Surrogate-model predictions

With surrogate r²SCAN+rVV10, we obtain for Fm-3m ScS(100) on P2/c ScNbO4(110) (remark: this method failed a lab check: work of separation) a work of interfacial separation of 0.81 J/m².
Calculations on Fm-3m TiN(100) on F-43m TaRuSb(100) with surrogate r²SCAN+rVV10 (remark: this method failed a lab check: work of separation) yield a work of interfacial separation of 2.08 J/m².
With surrogate r²SCAN+rVV10, we obtain for P6/mmm ZrB2(0001) on Fm-3m K2Te(110) (remark: this method failed a lab check: work of separation) a work of interfacial separation of 1.02 J/m².
With surrogate r²SCAN+rVV10, we obtain for a CrO₂(100) [P4₂/mnm]/WC(112̄0) [P6̄m2] junction a work of interfacial separation of 2.7 J/m².
With surrogate r²SCAN+rVV10, we obtain for a Co₂FeAl(111) [Fm3̄m]/BaZnOS(011) [Cmcm] junction (remark: this method failed a lab check: work of separation) a work of interfacial separation of 1.55 J/m².
With surrogate r²SCAN+rVV10, we obtain for a Sr(0001) [P6₃/mmc]/Ni₃P(110) [I4̄] junction a work of interfacial separation of 2.13 J/m².
Calculations on I-42d CdSnP2(100) on R-3m CuAlO2(01-12) with surrogate r²SCAN+rVV10 yield a work of interfacial separation of 0.57 J/m².
With surrogate r²SCAN+rVV10, we obtain for a LaPt₂(110) [Fd3̄m]/Ti(0001) [P6₃/mmc] junction a work of interfacial separation of 4 J/m².